Approximate values from a learned model for real and hypothetical materials (not calculations).

We ran ML-r2SCAN shifted to the HSE06 gap on VAlGd3S7 (Immm, No. 71) and found that its theoretical maximum power conversion efficiency of a 0.5 μm thick solar cell from direct absorption is 13.5 %. We ran ML-r2SCAN shifted to the HSE06 gap on Ca2LiK3O10 (P-421m, No. 113) and found that its theoretical maximum power conversion efficiency of a 0.5 μm thick solar cell from direct absorption is 0.1 %. We ran ML-r2SCAN+rVV10 shifted to the HSE06 gap on ThMgK2Se4 (P2/m, No. 10) and found that its theoretical maximum power conversion efficiency of a 0.5 μm thick solar cell from direct absorption is 2.7 %. We ran ML-r2SCAN shifted to the HSE06 gap+SOC on BiPbRbCl6 (P-31c, No. 163) and found that its theoretical maximum power conversion efficiency of a 0.5 μm thick solar cell from direct absorption is 0.5 %. When AgSmP4O12 (P21/c, No. 14) is calculated with ML-r2SCAN shifted to the HSE06 gap, the theoretical maximum power conversion efficiency of a 0.5 μm thick solar cell from direct absorption is 0.0 %. When BiSr3P (P21/c, No. 14) is calculated with ML-r2SCAN+rVV10 shifted to the HSE06 gap, the theoretical maximum power conversion efficiency of a 0.5 μm thick solar cell from direct absorption is 26.0 %. When EuHI (P4/nmm, No. 129) is calculated with ML-r2SCAN+rVV10 shifted to the HSE06 gap, the theoretical maximum power conversion efficiency of a 0.5 μm thick solar cell from direct absorption is 7.6 %. When Ga3Sr4Ba2Cl3O9 (P-42m, No. 111) is calculated with ML-r2SCAN+rVV10 shifted to the HSE06 gap, the theoretical maximum power conversion efficiency of a 0.5 μm thick solar cell from direct absorption is 0.1 %. When WBrCl3 (P-1, No. 2) is calculated with ML-r2SCAN+rVV10 shifted to the HSE06 gap, the theoretical maximum power conversion efficiency of a 0.5 μm thick solar cell from direct absorption is 24.6 %. When Nb2In3B2SbO12 (C2/c) is calculated with ML-r2SCAN shifted to the HSE06 gap, the theoretical maximum power conversion efficiency of a 0.5 μm thick solar cell from direct absorption is 10.1 %. When Fr3Fe3PbI11 (Pmna) is calculated with ML-r2SCAN+rVV10 shifted to the HSE06 gap, the theoretical maximum power conversion efficiency of a 0.5 μm thick solar cell from direct absorption is 5.8 %. We ran ML-r2SCAN shifted to the HSE06 gap on AcCa2SbO6 (R3, No. 146) and found that its theoretical maximum power conversion efficiency of a 0.5 μm thick solar cell from direct absorption is 0.0 %. We ran ML-r2SCAN shifted to the HSE06 gap on RaSbO3 (C2/m, No. 12) and found that its theoretical maximum power conversion efficiency of a 0.5 μm thick solar cell from direct absorption is 6.3 %. When CsRbMgBr4 (P21/m) is calculated with ML-r2SCAN+rVV10 shifted to the HSE06 gap, the theoretical maximum power conversion efficiency of a 0.5 μm thick solar cell from direct absorption is 0.1 %. When Be2YbNCl3 (P4/mmm) is calculated with ML-r2SCAN+rVV10 shifted to the HSE06 gap, the theoretical maximum power conversion efficiency of a 0.5 μm thick solar cell from direct absorption is 10.0 %. We ran ML-r2SCAN shifted to the HSE06 gap on Al6SiSb2MoO17 (P4bm, No. 100) and found that its theoretical maximum power conversion efficiency of a 0.5 μm thick solar cell from direct absorption is 0.5 %.